Neural-network predictions for real and hypothetical materials (not calculations):

When a SrY2O4(001)/TiO2(100) [P4_2/mnm] stack is calculated with ML-r2SCAN+rVV10 with HSE06 band edges, the valence-band offset (SrY2O4 minus TiO2) is 0.10 eV.
When a K2PdCl4(201)/cubic LaAlO3(110) stack is calculated with ML-r2SCAN+rVV10 with HSE06 band edges, the valence-band offset (K2PdCl4 minus LaAlO3) is -0.37 eV.
We ran ML-r2SCAN+rVV10 with HSE06 band edges on an InP(110)/Ca3PN(110) stack, fit 2 and found that its valence-band offset (InP minus Ca3PN) is -0.86 eV.
When Fm-3m CdF2(110) on Pm-3m LaAlO3(110) is calculated with ML-r2SCAN+rVV10 with HSE06 band edges, the valence-band offset (CdF2 minus LaAlO3) is -3.08 eV.
When a TiO2(101) [I4_1/amd]/Ge(110) stack is calculated with ML-r2SCAN+rVV10 with HSE06 band edges, the valence-band offset (TiO2 minus Ge) is -3.35 eV.
When a BaMgF4(010)/Ba2SnO4(001) stack, fit 2 is calculated with ML-r2SCAN+rVV10 with HSE06 band edges, the valence-band offset (BaMgF4 minus Ba2SnO4) is -4.39 eV.
When a WS2(0001)/monoclinic ZrO2(110) stack is calculated with ML-r2SCAN+rVV10 with HSE06 band edges, the valence-band offset (WS2 minus ZrO2) is 1.31 eV.
We ran ML-r2SCAN+rVV10 with HSE06 band edges on a NiTiO3(10-11)/LuNbO4(010) stack and found that its valence-band offset (NiTiO3 minus LuNbO4) is 1.26 eV.
We ran ML-r2SCAN+rVV10 with HSE06 band edges on an Ag2BaS2(10-11)/Na3P(0001) stack, fit 3 and found that its valence-band offset (Ag2BaS2 minus Na3P) is -0.75 eV.
We ran ML-r2SCAN+rVV10 with HSE06 band edges on a MgBe2N2(0001)/KI(110) stack and found that its valence-band offset (MgBe2N2 minus KI) is 1.02 eV.
When an InP(110)/NiFe2O4(100) [spinel (110)] stack is calculated with ML-r2SCAN+rVV10 with HSE06 band edges, the valence-band offset (InP minus NiFe2O4) is 0.77 eV.
We ran ML-r2SCAN+rVV10 with HSE06 band edges on a cubic CdS(110)/RbLaO2(10-14) stack and found that its valence-band offset (CdS minus RbLaO2) is -0.02 eV.